These calculated values have been blurred a little, so none is exact

formula & space group & case & theory & binding energy (> 0 is attractive) for $\mathrm{As_{Si}}^{+}$ + $\mathrm{P_{Si}}^{+}$ + e⁻ -> ($\mathrm{As_{Si}}$–$\mathrm{P_{Si}}$)$^{+}$ [eV] \\
\hline
diamond cubic Si & Fd-3m & As on Si's site next to P on Si's site & approximate hybrid DFT (HSE06) & -0.39 \\